These calculated values have been blurred a little, so none is exact

crystal & case & functional & remark & transition level above valence band (-1/-3) [eV] \\
\hline
baddeleyite-type HfO$_2$ & barium at the hafnium position adjacent to yttrium at the hafnium position & approximate HSE06 & Ba_Hf–Y_Hf(-1) has rearranged away from the named sites; the host may rearrange around Ba_Hf–Y_Hf(-1) & 1.94 \\